In place of calculations or measurements, all entries below give a machine-learned model's estimate of what the named method would yield. Some random noise has been added.

ML-estimated r2SCAN+rVV10 predicts the relaxed separation work (lower of the values for leaving the impurity on the film or on the substrate) for the Ir(111)/MoB₂(011̄2) interface after the addition of 5.8e14 atoms/cm² of N (remark: this method has passed no lab check, and failed one on pairs that react) to be about 2.8 J m-2.
With ML-estimated DFT (r2SCAN), the best-site segregation energy for interstitial vanadium at the interface of HfGe₂ (C49) on Ge(001) (remark: an idealized interface) is -2.6 eV.
For the Ru-Cr pair (Ru_Ge–Cr_i) in diamond-cubic Ge, the complex binding energy (neutral pair from neutral constituents, > 0 is attractive) at the ML-estimated hybrid DFT (HSE06) level of theory is 1.61 eV.
Next is AgMg(110) in contact with CoSi₂(111) across an interface containing B at 11.5 atoms per nm² (remark: not checked against measurements), where ML-estimated DFT (r2SCAN) puts the relaxed separation work (lower of the values for leaving the impurity on the film or on the substrate) at 1.7 J m-2.
Based on ML-estimated DFT (r2SCAN), the segregation energy (dopant energy at the best interface site minus that inside the semiconductor) for a substitutional Sb atom at the interface of Pt₇Cu on SiGe(110) (remark: an idealized interface) is estimated at -0.89 eV.
Entry for Cu on the Si site next to the Cr interstitial in 4H-SiC (P63mc, hexagonal): ML-estimated hybrid DFT (HSE06) binding energy of the complex (neutral pair from neutral constituents, positive = bound) = about 4.4 eV.
The ML-estimated DFT (r2SCAN) prediction for the dopant segregation energy of interstitial Ru at the interface that Si(111) forms with CoSi (FeSi type) (remark: an idealized interface) is about -2.1 eV.
The entry for Ru on Ge's site next to interstitial Mn in diamond-cubic Ge (Fd-3m) records the ML-estimated hybrid DFT (HSE06) binding energy (positive if they attract) (between neutral defects) as 1.5 eV.
Within ML-estimated hybrid DFT (HSE06), the interstitial trapping energy for H at an interstitial site bound to a vacant site bordered by three Zn in substitutional positions in diamond cubic Si (Fd-3m) (remark: all defects neutral) comes to about 3.0 eV.
Checked the ML-estimated DFT (r2SCAN) segregation energy (final minus initial energy as the dopant leaves the semiconductor interior for the best interface site) for a single Al atom replacing Si at the Er₅Si₃/Si(111) interface (remark: an idealized interface) and got -1.22 eV.
In the case of one vanadium atom in an interstitial position at the buried interface of Pb-covered Si(001) (remark: an idealized interface), the segregation energy (final minus initial energy as the dopant leaves the semiconductor interior for the best interface site) from ML-estimated DFT (r2SCAN) is -0.7 eV.
With exchange and correlation described by ML-estimated hybrid DFT (HSE06), the E_bind (neutral pair from neutral constituents, positive if bound) for Mn on Si's site next to interstitial Cr in diamond cubic Si (Fd-3m) is 2.5 eV.
For the film-substrate work of separation (including relaxation, with the impurity remaining on the surface where it is more stable) of AgMg(110) on IrO₂(100) with an amount of H equivalent to 0.42 ML between them (remark: this method has passed no lab check, and failed one on pairs that react), ML-estimated r2SCAN+rVV10 yields 3.2 J m-2.
Here the E_b (neutral defects, energy cost of separating the pair) for the Pd–Nb complex (Pd_i–Nb_Ge) in diamond-cubic Ge (No. 227) is given by ML-estimated hybrid DFT (HSE06) as 1.0 eV.
For reference, the ML-estimated DFT (r2SCAN) interface segregation energy (lowest-energy interface site minus semiconductor bulk site) for interstitial Li at the interface between Cr₃Si (A15) and Si(001) (remark: an idealized interface) is -0.5 eV.
Method: ML-estimated r2SCAN+rVV10; property: relaxed separation work; structure: Bi(0001) bonded to β-gallia-type Ga₂O₃(100) with 1.1e15 atoms/cm² of Al in between (remark: this method failed a lab check: a work of adhesion's change between two substrates); value: about 0.6 J m-2.
